Rough figures, taken from calculations and perturbed at random

## α-Al2O3, V_Al vacancy
approximate HSE06 results
remark: v_Al can rearrange into a lower defect
-1/-2 thermodynamic level (from VBM): 1.89 eV

## HfZrO4 (space group Pc), Al_Zr substitution paired with Y at a Hf site, an ordered alloy
approximate HSE06 results
remark: the host may rearrange around Al_Zr–Y_Hf(+1)
+1/0 ionization level above the VBM: 1.12 eV

## diamond cubic Si (space group Fd-3m), substitutional As on the Si site and Si at an interstitial site on neighbouring sites
approximate HSE06 results
pair binding energy for a Fermi level at the valence band's top: -0.78 eV

## AlAs, Sb_As–V_As complex with charge +1, zinc-blende
approximate r2SCAN results
remark: The lowest form's or the saddle's largest moves, in the smaller cell and then in HSE06, add up to over 0.8 Å, so HSE06's value is less sure
migration barrier (in all three dimensions): 3.21 eV

## wurtzite AlN, Hf atom occupying an Al site next to interstitial H
approximate HSE06 results
0/-1 level relative to the VBM: 5.61 eV

## monoclinic ZrO2, Al on Zr's site next to Ca on Zr's site
approximate HSE06 results
pair binding energy for a Fermi level at the conduction band's bottom: -0.19 eV

## InGaAs2, C atom at an interstitial site with charge +2, ordered zinc-blende
approximate r2SCAN results
migration barrier (within the (0 0 1) plane): 1.19 eV

## 4H-SiC, magnesium in place of one silicon atom next to titanium substituting for silicon
approximate HSE06 results
binding energy (positive if they attract) (Fermi level at mid-gap): 0.12 eV

## monoclinic HfO2, S on the O site next to a Sn_Hf substitution
approximate HSE06 results
remark: S_O–Sn_Hf(+8) has rearranged away from the named sites; the host may rearrange around S_O–Sn_Hf(+8); S_O–Sn_Hf(+8) may not be converged; the host may rearrange around S_O–Sn_Hf(+6); S_O–Sn_Hf(+6) may not be converged; a level of S_O–Sn_Hf may be missing
+8/+6 level relative to the VBM: -0.09 eV

## wurtzite GaN (space group P63mc), complex of a Be atom occupying a Ga site and F substituting for N
approximate HSE06 results
complex binding energy for total charge -1: 1.01 eV

## hafnon, HfSiO4, 1NN complex of the Si_Hf substitutional defect with Ti substituting for Hf
approximate HSE06 results
binding energy for all-neutral constituents: 0.31 eV

## alpha-quartz SiO2, nearest-neighbour configuration of the O vacancy and one Hf atom in place of a host Si atom
approximate HSE06 results
remark: Hf_Si–v_O(+2) may not be converged
transition level above valence band (+2/0): 3.55 eV

## zinc-blende BAs, complex of C substituting for As and a H interstitial
approximate HSE06 results
0/-1 transition level relative to the CBM (downward): 0.46 eV

## zinc-blende GaAs, Be occupying one Ga site and a single Ga vacancy side by side
approximate HSE06 results
remark: Be_Ga–v_Ga(0) can rearrange into a lower defect; the host may rearrange around Be_Ga–v_Ga(0); Be_Ga–v_Ga can rearrange into a lower defect
0/-1 ionization level above the VBM: 0.25 eV

## β-Ga2O3 (space group C2/m), Zr on Ga's site next to interstitial O
approximate HSE06 results
charge-conserving binding energy for Zr_Ga(+1) + O_i(+1) → Zr_Ga–O_i(+2): -0.21 eV

## GeO2, interstitial Zr in charge state +4, α-quartz
approximate r2SCAN results
energy barrier for diffusion (excluding formation) (along [0 0 1]): 0.6 eV

## h-BN (space group P63/mmc), 1NN complex of Mg substituting for B with a single B vacancy
approximate HSE06 results
remark: Mg_B–v_B(-1) has rearranged away from the named sites; Mg_B–v_B can rearrange into a lower defect; v_B can rearrange into a lower defect
binding energy (positive if they attract) (Mg_B(0) + v_B(-1) → Mg_B–v_B(-1)): 2.82 eV

## WSe2, mobile interstitial Cu, q = +1, bulk 2H
approximate r2SCAN results
long-range migration barrier (within the (0 0 1) plane): 0.68 eV

## C (space group Fd-3m), P_C substitutional defect immediately neighbouring Al on the C sublattice
approximate HSE06 results
neutral-state association energy: 3.69 eV

## orthorhombic YF3, Hf_int, q = +4
approximate HSE06 results
remark: The lowest form's or the saddle's largest moves, in the smaller cell and then in HSE06, add up to over 0.8 Å, so HSE06's value is less sure
migration barrier (along [0 1 0]): 1.7 eV

## InGaZnO4 (space group P2/m), Al on Zn's site next to interstitial H, an ordered alloy
approximate HSE06 results
pair binding energy for a Fermi level at the conduction band's bottom: -0.35 eV

## Si2N2O (space group Cmc21), nearest-neighbour configuration of the V_O defect and a single O vacancy
approximate HSE06 results
position of the 0/-1 level above the VBM: 5.11 eV